Estimated by a model fitted to DFT

surrogate r2SCAN+rVV10 predicts that ZrW₂(110) deposited on ThO₂(110) (remark: this method failed a lab check: work of separation) has an interface separation energy of 2.09 J/m2.
surrogate r2SCAN+rVV10 predicts that SrRuO₃(100) deposited on tetragonal HfO₂(001) (remark: this method failed a lab check: work of separation) has an interface separation energy of 1.35 J/m2.
surrogate r2SCAN+rVV10 predicts that Fd-3m C(100) on P42/m PdS(001) has an interface separation energy of 2.09 J/m2.
surrogate r2SCAN+rVV10 predicts that TiGe₂(010) deposited on Bi(0001) has an interface separation energy of 0.67 J/m2.
surrogate r2SCAN+rVV10 predicts that IrO₂(110) deposited on Ac(100) has an interface separation energy of 4.41 J/m2.
surrogate r2SCAN+rVV10 predicts that Im-3m W(110) on R-3m Sr2NBr(10-14) (remark: this method failed a lab check: work of separation) has an interface separation energy of 1.38 J/m2.
surrogate r2SCAN+rVV10 predicts that the Sr(001)–Ta-terminated ε-TaN-structured TaN(0001) interface (remark: this method has passed no lab check, and failed one on pairs that react) has a work of interfacial separation per unit area of 2.64 J/m2.
surrogate r2SCAN+rVV10 predicts that Au(100) deposited on ZrPtGe(100) has an interface separation energy of 3.57 J/m2.
surrogate r2SCAN+rVV10 gives Ca(110) deposited on AlInN₂(110) [wurtzite (10-10)] (remark: this method failed a lab check: work of separation) an interface separation energy of 2.37 J/m2.
surrogate r2SCAN+rVV10 gives Os(0001) deposited on In(110) an interface separation energy of 2.97 J/m2.
surrogate r2SCAN+rVV10 gives MoSi₂(001) deposited on cubic GaN(110) (remark: this method failed a lab check: work of separation) an interface separation energy of 2.93 J/m2.
surrogate r2SCAN+rVV10 predicts that I4/mcm Nb5Si3(101) on I-4 Ti3Ge(101) has an interface separation energy of 4.34 J/m2.
surrogate r2SCAN+rVV10 predicts that OsAl₂(001) deposited on ε-GaSe(0001) has an interface separation energy of 0.65 J/m2.
surrogate r2SCAN+rVV10 gives Fm-3m CoSi2(111) on I4/mmm K2HgO2(001) (remark: this method failed a lab check: work of separation) an interface separation energy of 0.63 J/m2.
surrogate r2SCAN+rVV10 predicts that the Bi(0001)–MoN(0001) interface (remark: this method has passed no lab check, and failed one on pairs that react) has a work of interfacial separation per unit area of 0.78 J/m2.
surrogate r2SCAN+rVV10 predicts that Fm-3m Pt(110) on F-43m TbNiSb(110) (remark: this method failed a lab check: work of separation) has an interface separation energy of 3.74 J/m2.
surrogate r2SCAN+rVV10 predicts that P-43m Cu3VS4(100) on Fm-3m Cs2PbCl6(100) has an interface separation energy of 0.49 J/m2.
surrogate r2SCAN+rVV10 gives ScSi(010) deposited on CoGe₂(111) an interface separation energy of 2.19 J/m2.
surrogate r2SCAN+rVV10 gives CuAlTe₂(001) deposited on TmOI(001) an interface separation energy of 0.14 J/m2.
surrogate r2SCAN+rVV10 gives the Au(111)–ZnTiO₃(10−14) interface (remark: this method failed a lab check: a work of adhesion's change between two substrates) a work of interfacial separation per unit area of 0.73 J/m2.
surrogate r2SCAN+rVV10 gives the CoAl(110)–B-terminated VB₂(0001) interface (remark: this method has passed no lab check, and failed one on pairs that react) a work of interfacial separation per unit area of 4.07 J/m2.
surrogate r2SCAN+rVV10 gives V₃Sb(100) deposited on Re(10-11) an interface separation energy of 5.18 J/m2.
surrogate r2SCAN+rVV10 gives NiSi₂(111) deposited on PtSe₂(0001) an interface separation energy of 0.99 J/m2.
surrogate r2SCAN+rVV10 gives P-6m2 TaN(10-11) on I41/amd Mo2N(001) an interface separation energy of 4.02 J/m2.
surrogate r2SCAN+rVV10 predicts that HoS(100) deposited on Sb₂AsS₂(20-1) (remark: this method failed a lab check: work of separation) has an interface separation energy of 1.07 J/m2.
surrogate r2SCAN+rVV10 predicts that MoSi₂(101) deposited on TiAl(101) has an interface separation energy of 3.4 J/m2.
surrogate r2SCAN+rVV10 gives Nb₃Te₄(10-10) deposited on CaWO₄(001) (remark: this method failed a lab check: work of separation) an interface separation energy of 0.84 J/m2.
surrogate r2SCAN+rVV10 gives TiSe₂(0001) deposited on BaAg₅(10-10) an interface separation energy of 1.33 J/m2.
surrogate r2SCAN+rVV10 predicts that YPt₂(110) deposited on ErMg(110) has an interface separation energy of 3.43 J/m2.
surrogate r2SCAN+rVV10 predicts that TaNi₃(010) deposited on Co₂Al₉(001) has an interface separation energy of 4.73 J/m2.
surrogate r2SCAN+rVV10 predicts that R-3m Bi3Se4(0001) on Imm2 Cu2SnTe3(101) has an interface separation energy of 0.46 J/m2.
surrogate r2SCAN+rVV10 predicts that V(100) deposited on TbZn(110) has an interface separation energy of 3.22 J/m2.